formula & symmetry & system & functional & remark & result \\
\hline
C (110) surface & Im$\bar{3}$m & - & ML-r2SCAN & - & E$_{ad}$ of H using r²SCAN -0.84 eV \\
SrBiO$_{3}$(010) [P2$_{1}$/c] on Pd$_{2}$Si(10$\bar{1}$0) [P$\bar{6}$2m] & - & - & ML-r²SCAN+rVV10 & this method failed a lab check & ideal work of separation (W$_{sep}$) 2.37 J/m² \\
HfPb$_{2}$PoO$_{6}$ & C2/m & - & ML-HSE06 & without LO-TO splitting & ω$_{max}$(Γ) 723 cm⁻¹ \\
YSeF & P2$_{1}$/m & O$_{F}$ center & ML-HSE06 & further charges may be stable & acceptor level (0/1-) above E$_{v}$ 0.19 eV \\
BaNdGaO4 & Pna21 & - & ML-r²SCAN, over all directions & - & effective mass of electrons 0.65 m₀ \\
InAlSb (18.75% In)/InAs heterostructure, strained to MgS$_{0.3125}$Te$_{0.6875}$ (001) & - & - & ML-HSE06 + SOC & this method failed a lab check & electron barrier from In$_{0.1875}$Al$_{0.8125}$Sb into InAs -1.47 eV \\
NiTi$_{2}$B$_{3}$ (02$\bar{2}$1) surface & R$\bar{3}$m & - & ML-r2SCAN & - & specific surface energy 2.71 J/m² \\
VPbYO$_{4}$ & P2$_{1}$/m & - & ML-r2SCAN & - & B$_{0}$ 67 GPa \\
NiCo$_{4}$Hf$_{4}$Ge$_{11}$ & R$\bar{3}$m & - & ML-PBEsol & - & estimated E$_{gap}$ 0.00 eV \\
P63/mmc Ti2AlC(0001) on R3m GeTe(11-20) & - & - & ML-r²SCAN+rVV10 & this method failed a lab check & ideal work of separation (W$_{sep}$) 3.14 J/m² \\
A15 W & - & dilute Ge dopant & ML-r2SCAN & - & heat of solution with respect to the pure elemental solute 0.83 eV \\
non-crystalline Ge$_{0.2}$Sb$_{0.21}$Se$_{0.59}$ & - & - & ML-r²SCAN+D3 & a learned potential made the glass & formation energy E$_{f}$ -0.17 eV per atom \\
non-crystalline Al$_{0.26}$Nb$_{0.25}$Ta$_{0.25}$Hf$_{0.24}$O$_{2.12}$ & - & - & ML-r²SCAN with HSE06's shift & a learned potential made the glass; this method failed a lab check & estimated Tauc-plot optical bandgap 4.46 eV \\
SnTlKAs$_{2}$S$_{6}$ & Pm & - & ML-HSE06 & - & estimated E$_{gap}$ 2.10 eV \\
TiHf2N4 & Pnma & (001) surface & ML-r2SCAN & - & IP 5.59 eV \\
interface between Re$_{3}$W and amorphous ZrO$_{2}$ & - & - & ML-r2SCAN & a learned potential made the glass; this method failed a lab check & Φ$_{m}$,eff 4.20 eV \\